These calculated values have been blurred a little, so none is exact.

We report the approximate HSE (0/+1) donor level above the valence band for a Zn-for-Cu substitution neighboring a Cl-for-O substitution (Zn_Cu–Cl_O) in cuprite dicopper oxide as 0.53 eV.
The approximate PBE0 value of the (-4/-2) transition level above the valence band for a N-for-O substitution neighboring a Ga-for-Hf substitution (N_O–Ga_Hf) in monoclinic HfZrO₄ (hafnium zirconate) (Pc, an ordered alloy) (remark: Ga_Hf–N_O(-4) can rearrange into a lower defect; some electrons of Ga_Hf–N_O(-4) may be the host's own; the host may rearrange around Ga_Hf–N_O(-4)) is about 6.23 eV.
Turning to F on O's site next to N on O's site in wurtzite ZnO (P63mc) (remark: F_O–N_O(+5) has rearranged away from the named sites; F_O–N_O(+5) may not be converged), the approximate HSE (+1/+5) transition level above the valence band amounts to -0.28 eV.
The approximate r²SCAN prediction for the (0/+1) donor level above the valence band of an Y-for-Hf substitution neighboring a Sc-for-Hf substitution (Y_Hf–Sc_Hf) in monoclinic HfZrO₄ (hafnium zirconate) (Pc, an ordered alloy) (remark: the host may rearrange around Sc_Hf–Y_Hf(+1)) is about 0.4 eV.
We report the approximate r²SCAN (-1/0) acceptor level above the valence band for a Ga-site vacancy neighboring an O-for-N substitution (V_Ga–O_N) in GaN (gallium mononitride) as 0.62 eV.
In the approximate PBE0 description of interstitial H neighboring a F-for-O substitution (Hᵢ–F_O) in hafnon (hafnium(IV) silicate) (remark: the host may rearrange around F_O–H_i(-2)), the (-2/0) transition level above the valence band is 7.08 eV.
